To the reader: each result here is what a machine-learned model estimates the named functional would give, not a calculation or measurement. Some random noise has been added.

Note that the estimated r2SCAN segregation energy per dopant atom for In on a host lattice site at the boundary between Ge(001) and a film of PtIn2 (remark: an idealized interface) is -0.78 eV.
For the pair binding strength (energy by which the neutral pair lies below its separate neutral constituents) for Si with Ba on a host lattice site sitting right next to interstitial Mn, the estimated HSE06 value is 2.6 eV.
The relaxed film-substrate work of separation that estimated r2SCAN assigns to HfN(110) (rock salt structure) covered first with 6.9 atoms/nm² of B and then with Au(111) (remark: not checked against measurements) is 2.17 J/m².
[estimated HSE06] The pairwise binding energy for the 1NN complex of an interstitial Pd atom with Nb on the Si sublattice in SiGe (F-43m) (remark: all defects neutral) is 1.0 eV.
The estimated HSE06 prediction for the binding energy (drop in energy from two distant neutral defects to one neutral pair) of Hf on the Si sublattice immediately neighbouring one Se atom in place of a host Si atom in SiGe, ordered as zinc blende (the real alloy is random) is 0.3 eV.
System: one As atom in place of a host O atom in the first coordination shell of W at a site normally held by Hf in hafnon, HfSiO4; functional: estimated HSE06; neutral binding energy (referenced to the two isolated neutral defects, positive if pairing is favoured): 2.3 eV.
The estimated r2SCAN functional places the relaxed work of separation (cost per unit area of detaching the film, with the impurity on the more favourable face) for the Au(111)/C40-type VSi2(0001) stack with B at 1.00 monolayer coverage between the layers (remark: not checked against measurements) at 1.69 J/m2.
For reference, the estimated HSE06 binding energy for the nearest-neighbour configuration of a single B adatom and the Sc-on-Mo substitution in monolayer MoSe2 (remark: all defects neutral) is 1.67 eV.
The estimated HSE06 binding energy (separated minus paired, all defects neutral) for the nearest-neighbour configuration of one Mn atom in place of a host Si atom and Re occupying one Si site in SiGe is 0.27 eV.
Within the estimated r2SCAN approximation, the segregation energy (final minus initial energy as the dopant leaves the semiconductor interior for the best interface site) for a single Se atom replacing Si placed at the ScB12 (relaxed from COD 1511397)-on-Si(001) interface (remark: an idealized interface) takes the value -2.3 eV.
Within the estimated HSE06 approximation, the neutral-pair binding energy (positive when the pair is more stable than its separate neutral parts) for a complex of the Si_As substitutional defect and the H interstitial at nearest-neighbour separation in GaAs (F-43m) takes the value 1.8 eV.
